Surrogate-model predictions

crystal; theory; remark; work of separation [J m⁻²]
fluorite-type NiSi₂ (111)/cubic V₃Si (100) junction; ML-predicted r2SCAN+rVV10; -; 3.6
orthorhombic BaAg₂ (011)/cubic CuI (100) junction; ML-predicted r2SCAN+rVV10; this method failed a lab check: work of separation; 0.9
cubic V₃Sn (111)/AlB2-type YSi₂ (112̄0) junction; ML-predicted r2SCAN+rVV10; -; 3.4
cubic MgPd (110)/WC-type MoP (101̄1) junction; ML-predicted r2SCAN+rVV10; -; 2.9
Co (0001)–WSi₂ (101) interface; ML-predicted r2SCAN+rVV10; this method has passed no lab check, and failed one on pairs that react; 4.2
Fm-3m DyH2(111) on Pnma GeS(100); ML-predicted r2SCAN+rVV10; this method failed a lab check: work of separation; 1
γ′-Cu₃Al (021)/cubic FeCo (110) junction; ML-predicted r2SCAN+rVV10; -; 3.5
hexagonal Zr₅Ge₃ (0001)/fluorite-type PtIn₂ (111) junction; ML-predicted r2SCAN+rVV10; -; 3
hexagonal WN (101̄2)/hexagonal NiSb (101̄1) junction; ML-predicted r2SCAN+rVV10; -; 3.4
Na (110)–VN (110) interface; ML-predicted r2SCAN+rVV10; this method has passed no lab check, and failed one on pairs that react; 1.5
NaCl-type ThGe (100)/cubic PbS (100) junction; ML-predicted r2SCAN+rVV10; this method failed a lab check: work of separation; 1.6
K (110)–NiSi (210) interface; ML-predicted r2SCAN+rVV10; this method has passed no lab check, and failed one on pairs that react; 1.5
Zn (0001)–Ni₂B (112) interface; ML-predicted r2SCAN+rVV10; this method has passed no lab check, and failed one on pairs that react; 3.1
fcc Al (111)/InSe (0001) [P6₃/mmc] junction; ML-predicted r2SCAN+rVV10; this method failed a lab check: work of separation; 0.4
Al₃Sc (111)–WSi₂ (101) interface; ML-predicted r2SCAN+rVV10; this method has passed no lab check, and failed one on pairs that react; 2.7
tetragonal Fe₂B (001)/cubic Ge (100) junction; ML-predicted r2SCAN+rVV10; this method failed a lab check: work of separation; 2.5
C15 HfMo₂ (110)/cubic InAs (110) junction; ML-predicted r2SCAN+rVV10; this method failed a lab check: work of separation; 2.7
C15 MgCu₂ (110)/hexagonal Ru (101̄1) junction; ML-predicted r2SCAN+rVV10; -; 3.9
P6/mmm YbSi2(11-20) on P63mc CdSe(10-10); ML-predicted r2SCAN+rVV10; this method failed a lab check: work of separation; 0.9
tetragonal HgCdTe₂ (112) [zincblende (110)]/cubic ZnS (110) junction; ML-predicted r2SCAN+rVV10; -; 0.3
Fd-3m ZrMo2(111) on R-3m TlBiTe2(01-12); ML-predicted r2SCAN+rVV10; this method failed a lab check: work of separation; 2.7
Pa-3 RuTe2(110) on Fd-3m Si(110); ML-predicted r2SCAN+rVV10; -; 2
Sn (100)–W₅Si₃ (101) interface; ML-predicted r2SCAN+rVV10; this method has passed no lab check, and failed one on pairs that react; 2.1
rutile RuO₂ (100)/orthorhombic BaCl₂ (001) junction; ML-predicted r2SCAN+rVV10; this method failed a lab check: work of separation; 0.5
CsCl-type NdZn (111)/hexagonal BaAgP (112̄0) junction; ML-predicted r2SCAN+rVV10; this method failed a lab check: work of separation; 1.6
tetragonal Hf₂Si (101)/orthorhombic Fe₃Al₂Si₄ (010) junction; ML-predicted r2SCAN+rVV10; -; 3.6
cubic ScPdSb (100)/cubic CaS (100) junction; ML-predicted r2SCAN+rVV10; -; 0.7
cubic Laves phase PrPt₂ (100)/orthorhombic Sb₂Se₃ (100) junction; ML-predicted r2SCAN+rVV10; this method failed a lab check: work of separation; 1.9
orthorhombic AuSn₄ (010)/trigonal SiTe₂ (0001) junction; ML-predicted r2SCAN+rVV10; -; 0.5
cubic Mo₃Si (100)/ferroelectric orthorhombic HfO₂ (100) junction; ML-predicted r2SCAN+rVV10; this method failed a lab check: work of separation; 2
orthorhombic YGe₃ (010)/fcc Co (111) junction; ML-predicted r2SCAN+rVV10; -; 3.6
CrB-type NiB (111)/tetragonal CuAl₂ (211) junction; ML-predicted r2SCAN+rVV10; -; 2.7